InGaO3(0001) covered by cubic La2O3(110) by ML-r2SCAN+rVV10 with HSE06 band edges -> valence band offset (La2O3 relative to InGaO3) 1.21 eV
single-layer ZrSe2 in contact with Pt3Sn(111) by ML-r2SCAN+rVV10 -> ideal work of separation (unrelaxed) 0.99 J/m^2
Zr3In (Pm-3m), (111) surface by an ML model of the study of adsorption in HSE06 (starting from r2SCAN+rVV10's structures) -> HSE06 adsorption energy of H -1.36 eV
monoclinic AlBaGe2Se6 (C2/c) by ML-HSE -> predicted band-gap energy 0.00 eV
AgNi(SO4)2 (C2/m), at 300 K by ML-r2SCAN+U -> κL (isotopically pure) 2.29 W/mK
CuInS2(110) covered by LaOBr(001) by ML-r2SCAN+rVV10 with HSE06 band edges -> valence band offset (LaOBr relative to CuInS2) -2.18 eV
Sb(0001) deposited on PtAl(100) by ML-r2SCAN+rVV10 (remark: this method failed a lab check) -> work of separation 1.10 J/m^2
MgIn2GeO6 (R3) by ML-HSE -> predicted band-gap energy 3.73 eV
amorphous ZrLaYON (25.4 at.% Zr, 6.8 at.% La, 5.7 at.% Y, 47.2 at.% O and 14.9 at.% N) by ML-r2SCAN+rVV10 (remark: a learned potential made the glass) -> formation energy per atom (E_form) -3.20 eV/atom
La2CaSiN4 (P21/m) by ML-r2SCAN+rVV10 -> shear modulus G 54 GPa
monoclinic CaSe2Te2Y2 (P2/m) by ML-r²SCAN -> shear modulus G 25.2 GPa
tetragonal Be10Ni5O2S3Se4Te6(116) slab (P-4m2) by ML-r²SCAN -> VBM depth below vacuum 5.24 eV
ZrSiS(001) contact to hexagonal GaN(11-20) by ML-r2SCAN+rVV10 with HSE06 band edges (remark: this method failed a lab check) -> electron Schottky barrier 1.29 eV
orthorhombic HfSc11 intermetallic (Immm), (011)-oriented surface by ML-r²SCAN -> electron work function 3.31 eV
orthorhombic Cs2LiO4P (Cmc21) by ML-HSE -> predicted band-gap energy 6.24 eV
monoclinic lanthanum aluminum oxide La4Al2O9 (P21/c), point defect Hf_La by ML-DD-RSH-CAM (remark: further charges may be stable) -> charge-state transition level (+/0) referenced to the VBM 6.40 eV
TlInTe2(110) covered by AlNbO4(110) by ML-r2SCAN+rVV10 with HSE06 band edges -> valence band offset (AlNbO4 relative to TlInTe2) -3.50 eV
BiSb7Te12 (C2/m), Ca on Sb's site, in the growth that favours it most by ML-r2SCAN+rVV10 with HSE06 band edges (remark: further charges may be stable) -> formation energy for EF in the middle of the band gap 0.01 eV
triclinic tin titanium oxide SnTi3O8 (P-1), point defect V_Sn, in the growth that favours it most by ML-r2SCAN with HSE06 band edges (remark: further charges may be stable) -> formation energy for EF in the middle of the band gap 4.06 eV
hexagonal gallium niobium nitride Ga2Nb5N4 (P-6m2), neutral point defect V_N, N-rich by ML-r²SCAN -> defect formation energy 2.18 eV
P63mc MoN(10-10) on Fd-3m ZnGa2O4(100) by ML-r2SCAN+rVV10 with HSE06 band edges (remark: this method failed a lab check) -> electron Schottky barrier 0.50 eV
orthorhombic zinc copper oxide Zn2CuO3 (Imm2), point defect V_O, in the growth that favours it most by ML-r2SCAN with HSE06 band edges (remark: further charges may be stable) -> formation energy for EF in the middle of the band gap 1.24 eV
orthorhombic Mn2Ni3Ir3 intermetallic (Pmmm) by ML-r²SCAN -> shear modulus G 120 GPa
Fm-3m SrF2(110) on Ia-3 Gd2O3(110) by ML-r2SCAN+rVV10 (remark: this method failed a lab check) -> work of separation 1.64 J/m^2
triclinic O23S12 (P1) by ML-SCAN -> predicted band-gap energy 2.72 eV
In0.125Ga0.875As0.8125P0.1875/In0.75Al0.25As0.75P0.25 heterostructure on a (001) GaAs substrate by ML-HSE06 + SOC (remark: this method failed a lab check) -> conduction band offset (In0.75Al0.25As0.75P0.25 relative to In0.125Ga0.875As0.8125P0.1875) -0.09 eV
ZrO2 with a HfGe overlayer by ML-r²SCAN (remark: a learned potential made the glass) -> work of separation W_sep without relaxation 2.46 J/m^2
TiCu2Al–GaN(0001) interface by ML-r2SCAN with HSE06 band edges (remark: this method failed a lab check) -> electron Schottky barrier 0.60 eV
tetragonal As4GeHg2Sn (I-4) by ML-r2SCAN+rVV10 -> predicted band-gap energy 0.00 eV
Zn (Fm-3m), dilute As solute by ML-r²SCAN -> solution energy referenced to the solute's elemental chemical potential 0.72 eV
Re3B–Cd2SeTe(001) interface by ML-r²SCAN -> interfacial energy γ 1.88 J/m^2
crystalline NbWC2 on amorphous HfO2 by ML-r²SCAN (remark: a learned potential made the glass; this method failed a lab check) -> effective work function 4.17 eV